Surrogate-model predictions

At the surrogate r2SCAN+rVV10 level, R-3 MgTiO3(01-12) on Cmc21 Si2N2O(110) shows a work of separation of 3.11 J/m^2.
At the surrogate r2SCAN+rVV10 level, a Pnma NiGe(001)/P4/nmm NaMgAs(101) stack (remark: this method failed a lab check: work of separation) shows a work of separation of 0.99 J/m^2.
According to surrogate r2SCAN+rVV10, Fm-3m Al(110) on Fd-3m Si(111) (remark: this method failed a lab check: work of separation) has a work of separation of 2.15 J/m^2.
At the surrogate r2SCAN+rVV10 level, a Cmcm V$_2$B$_3$(010)/Fm-3m TbN(100) stack (remark: this method failed a lab check: work of separation) shows a work of separation of 2.58 J/m^2.
According to surrogate r2SCAN+rVV10, a P4/nmm HfSiS(001)/Fm-3m ZrB$_{12}$(100) stack has a work of separation of 0.77 J/m^2.
According to surrogate r2SCAN+rVV10, a Fm-3m Pt(111)/C2/m TaTe$_2$(20-1) stack has a work of separation of 1.58 J/m^2.
According to surrogate r2SCAN+rVV10, P-3m1 Co2AlSi2(0001) on Fd-3m Ag2MoO4(111) (remark: this method failed a lab check: work of separation) has a work of separation of 1.28 J/m^2.
According to surrogate r2SCAN+rVV10, a Fd-3m LaPt$_2$(111)/P6/mmm SrAg$_5$(0001) stack has a work of separation of 2.59 J/m^2.
According to surrogate r2SCAN+rVV10, Fm-3m Co(111) on Pm-3m VIr3(100) has a work of separation of 5.39 J/m^2.
According to surrogate r2SCAN+rVV10, a P6$_3$mc BeO(10-10)/Pna2$_1$ CdP$_2$(100) stack has a work of separation of 0.46 J/m^2.
At the surrogate r2SCAN+rVV10 level, a Pnma Ca$_2$Ge(011)/P4$_2$/mnm MgF$_2$(100) stack shows a work of separation of 0.58 J/m^2.
According to surrogate r2SCAN+rVV10, a Fd-3m LuIr$_2$(100)/Pm-3n Nb$_3$Ge(100) stack has a work of separation of 5.27 J/m^2.
According to surrogate r2SCAN+rVV10, a Pmc2$_1$ AlInN$_2$(100) [wurtzite (11-20)]/Pnma GdAlO$_3$(001) stack has a work of separation of 2.42 J/m^2.
According to surrogate r2SCAN+rVV10, a Ni(111) coating on CuAl2-structured Ta$_2$Si(112) (remark: this method has passed no lab check, and failed one on pairs that react) has a work of separation of 4.67 J/m^2.
According to surrogate r2SCAN+rVV10, P21/m TiS3(001) on Cmcm Sr2Ta2O7(010) has a work of separation of 0.3 J/m^2.
At the surrogate r2SCAN+rVV10 level, Immm V3B4(110) on Cmcm CaAg(010) shows a work of separation of 2.16 J/m^2.
At the surrogate r2SCAN+rVV10 level, a P4$_2$/mnm IrO$_2$(100)/P-3m1 Tm$_2$O$_2$S(0001) stack (remark: this method failed a lab check: work of separation) shows a work of separation of 2.24 J/m^2.
At the surrogate r2SCAN+rVV10 level, a P6$_2$22 NbGe$_2$(0001)/I4$_1$/amd ThCl$_4$(101) stack (remark: this method failed a lab check: work of separation) shows a work of separation of 0.71 J/m^2.
According to surrogate r2SCAN+rVV10, an I4$_1$/amd Mo$_2$N(101)/P6/mmm TaB$_2$(10-11) stack has a work of separation of 3.91 J/m^2.
At the surrogate r2SCAN+rVV10 level, a Fm-3m DyH$_2$(111)/P-3m1 PtTe$_2$(0001) stack shows a work of separation of 1.14 J/m^2.
At the surrogate r2SCAN+rVV10 level, a Pm-3n W(110)/I4/mcm Nb$_5$Ge$_3$(110) stack shows a work of separation of 5.17 J/m^2.
According to surrogate r2SCAN+rVV10, Fd-3m LaMg2(110) on I4/mmm HfH2(101) has a work of separation of 1.81 J/m^2.
At the surrogate r2SCAN+rVV10 level, a Pnma Ru$_2$Si(100)/P2$_1$/m Ir$_4$Si$_5$(001) stack shows a work of separation of 4.92 J/m^2.
According to surrogate r2SCAN+rVV10, a Pnma MoGe$_2$(001)/Pnma Fe$_3$C(110) stack has a work of separation of 3.44 J/m^2.